# Values estimated by a neural network

With ML-r2SCAN, we obtain for sulfur in copper at 500 K a free energy of solute segregation to grain boundaries of -1.00 eV.
Calculations on Na$_{23}$N$_{8}$H [P3m1] with ML-HSE06 yield an estimated band gap of 0.26 eV.
Calculations on Sc2FeP2O6 [C2/m] with ML-r²SCAN+U yield an effective mass of electrons of 2.8 m_0.
With ML-HSE06 with spin–orbit coupling, we obtain for the In$_{0.4375}$Ga$_{0.5625}$As$_{0.0625}$P$_{0.9375}$–In$_{0.125}$Al$_{0.4375}$Ga$_{0.4375}$As heterointerface, strained to GaAs (110) (remark: this method failed a lab check) a VBO (In$_{0.4375}$Ga$_{0.5625}$As$_{0.0625}$P$_{0.9375}$ relative to In$_{0.125}$Al$_{0.4375}$Ga$_{0.4375}$As) of -0.26 eV.